Surrogate-model predictions

ML-predicted r2SCAN+rVV10 gives cubic LaP(100) covered by fcc Cu(110) (remark: this method failed a lab check: work of separation) a work of separation of 1.85 J/m².
ML-predicted r2SCAN+rVV10 gives orthorhombic TcP$_{3}$(100) covered by cubic TiC(100) (remark: this method failed a lab check: work of separation) a work of separation of 1.73 J/m².
ML-predicted r2SCAN+rVV10 predicts that monoclinic MnPS$_{3}$(001) covered by cubic LaB$_{6}$(111) (remark: this method failed a lab check: work of separation) has a work of separation of 0.52 J/m².
ML-predicted r2SCAN+rVV10 predicts that tetragonal LaOBr(001) covered by 2H-AgAlO$_{2}$(10$\bar{1}$0) has a work of separation of 0.27 J/m².
ML-predicted r2SCAN+rVV10 predicts that hexagonal MgTe(10$\bar{1}$0) covered by rhombohedral Ni$_{3}$C(01$\bar{1}$2) (remark: this method failed a lab check: work of separation) has a work of separation of 1.81 J/m².
ML-predicted r2SCAN+rVV10 gives tetragonal TaP(001) covered by tetragonal Sr$_{2}$Nb$_{5}$O$_{9}$(001) a work of separation of 2.44 J/m².
ML-predicted r2SCAN+rVV10 predicts that tetragonal CuGaSe$_{2}$(103) covered by hexagonal WC(11$\bar{2}$0) (remark: this method failed a lab check: work of separation) has a work of separation of 2.44 J/m².
ML-predicted r2SCAN+rVV10 predicts that the HfN(110)–Ni(001) interface (remark: this method has passed no lab check, and failed one on pairs that react) has a work of separation of 4.02 J/m².
ML-predicted r2SCAN+rVV10 predicts that Pm-3m ErMg(100) on Pbca HfO2(010) (remark: this method failed a lab check: work of separation) has a work of separation of 3.03 J/m².
ML-predicted r2SCAN+rVV10 predicts that orthorhombic SrNbO$_{3}$(010) covered by tetragonal TiAl(110) has a work of separation of 2.77 J/m².
ML-predicted r2SCAN+rVV10 gives Fm-3m VN(100) on P4/nmm Ta2Se(001) a work of separation of 0.78 J/m².
ML-predicted r2SCAN+rVV10 gives orthorhombic LaRh(111) covered by tetragonal NbP(001) a work of separation of 2.95 J/m².
ML-predicted r2SCAN+rVV10 predicts that zinc-blende ZnTe(110) covered by tetragonal MoSi$_{2}$(001) (remark: this method failed a lab check: work of separation) has a work of separation of 0.91 J/m².
ML-predicted r2SCAN+rVV10 predicts that trigonal CaI$_{2}$(0001) covered by cubic NbC(100) (remark: this method failed a lab check: work of separation) has a work of separation of 0.35 J/m².
ML-predicted r2SCAN+rVV10 gives monoclinic Sb$_{2}$AsS$_{2}$(20$\bar{1}$) covered by orthorhombic LiC(112) a work of separation of 0.45 J/m².
ML-predicted r2SCAN+rVV10 gives cubic YMg(100) covered by α-MoGe$_{2}$(100) a work of separation of 3.07 J/m².
ML-predicted r2SCAN+rVV10 gives cubic InAs(100) covered by cubic ErSb(100) (remark: this method failed a lab check: work of separation) a work of separation of 1.1 J/m².
ML-predicted r2SCAN+rVV10 predicts that cubic CdTe(110) covered by hexagonal Sc$_{5}$Si$_{3}$(10$\bar{1}$0) (remark: this method failed a lab check: work of separation) has a work of separation of 1.53 J/m².
ML-predicted r2SCAN+rVV10 gives Zn(0001) on BaWO4(001) (scheelite structure) (remark: this method failed a lab check: a work of adhesion's change between two substrates) a work of separation of 0.34 J/m².
ML-predicted r2SCAN+rVV10 predicts that the BaWO$_{4}$(001)–Sc(0001) interface (remark: this method failed a lab check: a work of adhesion's change between two substrates) has a work of separation of 1.94 J/m².
ML-predicted r2SCAN+rVV10 predicts that cubic MgSe$_{2}$(100) covered by cubic KCl(100) has a work of separation of 0.33 J/m².
ML-predicted r2SCAN+rVV10 predicts that cubic LaH$_{2}$(111) covered by rutile IrO$_{2}$(101) has a work of separation of 4.21 J/m².
ML-predicted r2SCAN+rVV10 gives pyrite-type PdSb$_{2}$(110) covered by cubic HfN(100) a work of separation of 1.96 J/m².
ML-predicted r2SCAN+rVV10 predicts that hexagonal LiO(10$\bar{1}$0) covered by rhombohedral Ni$_{3}$Se$_{2}$(10$\bar{1}$1) (remark: this method failed a lab check: work of separation) has a work of separation of 0.32 J/m².
ML-predicted r2SCAN+rVV10 gives trigonal Nd$_{2}$O$_{2}$S(0001) covered by B20 PdGa(100) (remark: this method failed a lab check: work of separation) a work of separation of 0.96 J/m².
ML-predicted r2SCAN+rVV10 gives hexagonal Zr(10$\bar{1}$1) covered by hexagonal Re(0001) a work of separation of 4.61 J/m².
ML-predicted r2SCAN+rVV10 gives antifluorite Rh$_{2}$P(110) covered by orthorhombic CoGe$_{2}$(201) a work of separation of 2.88 J/m².
ML-predicted r2SCAN+rVV10 gives P63/mcm Zr5Si3(10-10) on Fm-3m Li2Te(110) (remark: this method failed a lab check: work of separation) a work of separation of 1.41 J/m².
ML-predicted r2SCAN+rVV10 predicts that Si(110) (Fd-3m) grown on LaCrO3(001) (Pnma) has a work of separation of 2.26 J/m².
ML-predicted r2SCAN+rVV10 predicts that tetragonal Nb$_{4}$N$_{5}$(001) covered by cubic ErSb(100) has a work of separation of 1.35 J/m².
ML-predicted r2SCAN+rVV10 gives cubic Cs$_{2}$PbCl$_{6}$(111) covered by hexagonal La(0001) (remark: this method failed a lab check: work of separation) a work of separation of 2.44 J/m².
ML-predicted r2SCAN+rVV10 gives cubic SrHg(100) covered by tetragonal FePt(101) a work of separation of 2.35 J/m².